Estimated by a model fitted to DFT

magnesium antimonate (001) (P42/mnm) with a ruthenium dioxide (100) (P42/mnm) overlayer | ML-predicted r²SCAN+rVV10 (remark: this method failed a lab check: work of separation) | work per unit area to separate the interface into two free surfaces 1.4 J/m2
NbIr(101) (P4/mmm) with a HfIr3(111) (Pm-3m) overlayer | ML-predicted r²SCAN+rVV10 | work per unit area to separate the interface into two free surfaces 5.9 J/m2
GeAsSe(001) (Pnna) with a TmAu(110) (Pm-3m) overlayer | ML-predicted r²SCAN+rVV10 (remark: this method failed a lab check: work of separation) | work per unit area to separate the interface into two free surfaces 1.5 J/m2
silver aluminum sulfide (110) (I-42d) with a Hf3Si2(111) (P4/mbm) overlayer | ML-predicted r²SCAN+rVV10 (remark: this method failed a lab check: work of separation) | work per unit area to separate the interface into two free surfaces 2.2 J/m2
P-62m Pd2Si(10-10) on P21/m Ta2Se3(10-1) | ML-predicted r²SCAN+rVV10 | work per unit area to separate the interface into two free surfaces 1 J/m2
P63/mmc Ho(0001) on P-3m1 SrMg2Bi2(0001) | ML-predicted r²SCAN+rVV10 (remark: this method failed a lab check: work of separation) | work per unit area to separate the interface into two free surfaces 1.6 J/m2
tantalum phosphide (101) (I41md) with a hafnium dihydride (101) (I4/mmm) overlayer | ML-predicted r²SCAN+rVV10 | work per unit area to separate the interface into two free surfaces 3 J/m2
silicon carbide (110) (F-43m) with a thallium bismuth sulfide (10-14) (R-3m) overlayer | ML-predicted r²SCAN+rVV10 | work per unit area to separate the interface into two free surfaces 1.9 J/m2
I4/mcm Mo5Si3(100) on P42/nmc HfO2(001) | ML-predicted r²SCAN+rVV10 (remark: this method failed a lab check: work of separation) | work per unit area to separate the interface into two free surfaces 1.6 J/m2
TmMg(100) (Pm-3m) with an YPt3(110) (Pm-3m) overlayer | ML-predicted r²SCAN+rVV10 | work per unit area to separate the interface into two free surfaces 4.6 J/m2
F-43m NiMnSb(111) on I4/mcm TlInTe2(100) | ML-predicted r²SCAN+rVV10 (remark: this method failed a lab check: work of separation) | work per unit area to separate the interface into two free surfaces 1.3 J/m2
Nb3Si2(100) (P4/mbm) with a titanium carbide (100) (Fm-3m) overlayer | ML-predicted r²SCAN+rVV10 | work per unit area to separate the interface into two free surfaces 3.2 J/m2
P-6m2 WN(0001) on R3m InSe(0001) | ML-predicted r²SCAN+rVV10 (remark: this method failed a lab check: work of separation) | work per unit area to separate the interface into two free surfaces 1.4 J/m2
cerium(111)–X1 oxyorthosilicate-structured lanthanum oxyorthosilicate (−101) interface | ML-predicted r²SCAN+rVV10 (remark: this method failed a lab check: a work of adhesion's change between two substrates) | reversible work per unit area to separate the interface into two free surfaces 1.2 J/m2
dicalcium stannide (001) (Pnma) with a silver(111) (Fm-3m) overlayer | ML-predicted r²SCAN+rVV10 (remark: this method failed a lab check: work of separation) | work per unit area to separate the interface into two free surfaces 1.4 J/m2
LaOS(110) (Cmce) with a barium metasilicate (001) (P212121) overlayer | ML-predicted r²SCAN+rVV10 | work per unit area to separate the interface into two free surfaces 0.7 J/m2
silicon carbide (110) (F-43m) with a PtIn2(110) (Fm-3m) overlayer | ML-predicted r²SCAN+rVV10 (remark: this method failed a lab check: work of separation) | work per unit area to separate the interface into two free surfaces 2.3 J/m2
SRO(100) (Pnma) with a ZrMo2(100) (Fd-3m) overlayer | ML-predicted r²SCAN+rVV10 | work per unit area to separate the interface into two free surfaces 3.8 J/m2
Fm-3m ZrB12(111) on P63/mmc WSe2(0001) | ML-predicted r²SCAN+rVV10 (remark: this method failed a lab check: work of separation) | work per unit area to separate the interface into two free surfaces 0.4 J/m2
barium orthostannate (001) (I4/mmm) with a lithium selenide (110) (Fm-3m) overlayer | ML-predicted r²SCAN+rVV10 | work per unit area to separate the interface into two free surfaces 0.8 J/m2
Pm-3m RuAl(110) on P63/mmc Ru2B3(10-10) | ML-predicted r²SCAN+rVV10 | work per unit area to separate the interface into two free surfaces 5 J/m2
indium monotelluride (111) (Fm-3m) with a TaIr3(110) (Pm-3m) overlayer | ML-predicted r²SCAN+rVV10 | work per unit area to separate the interface into two free surfaces 2.7 J/m2
KDyS2(0001) (R-3m) with a tantalum disilicide (10-11) (P6422) overlayer | ML-predicted r²SCAN+rVV10 (remark: this method failed a lab check: work of separation) | work per unit area to separate the interface into two free surfaces 0.4 J/m2
copper(111)–silicon nitride (10−10) (α-silicon nitride type) interface | ML-predicted r²SCAN+rVV10 (remark: this method failed its lab check) | reversible work per unit area to separate the interface into two free surfaces 2.1 J/m2
Fm-3m LaMg3(110) on I4/mcm Mo2B(101) | ML-predicted r²SCAN+rVV10 | work per unit area to separate the interface into two free surfaces 2.9 J/m2
indium monoselenide (0001) (P-6m2) with a pentamolybdenum trisilicide (100) (I4/mcm) overlayer | ML-predicted r²SCAN+rVV10 (remark: this method failed a lab check: work of separation) | work per unit area to separate the interface into two free surfaces 1.6 J/m2
aluminum(110) (Fm-3m) with a Zr2InN(0001) (P63/mmc) overlayer | ML-predicted r²SCAN+rVV10 | work per unit area to separate the interface into two free surfaces 3.4 J/m2
BaAg5(11-21) (P6/mmm) with an Ir3Si(001) (I4/mcm) overlayer | ML-predicted r²SCAN+rVV10 | work per unit area to separate the interface into two free surfaces 2.9 J/m2
titanium aluminide (101) (P4/mmm) with a molybdenum dioxide (100) (P42/mnm) overlayer | ML-predicted r²SCAN+rVV10 | work per unit area to separate the interface into two free surfaces 3.5 J/m2
aluminum(100) (Fm-3m) with a platinum monogermanide (011) (Pnma) overlayer | ML-predicted r²SCAN+rVV10 | work per unit area to separate the interface into two free surfaces 2.1 J/m2
rhodium(100) (Fm-3m) with a dititanium nitride (210) (P42/mnm) overlayer | ML-predicted r²SCAN+rVV10 | work per unit area to separate the interface into two free surfaces 5.3 J/m2
potassium aurate (001) (Pmmm) with a triiron silicide (111) (Fm-3m) overlayer | ML-predicted r²SCAN+rVV10 (remark: this method failed a lab check: work of separation) | work per unit area to separate the interface into two free surfaces 0.3 J/m2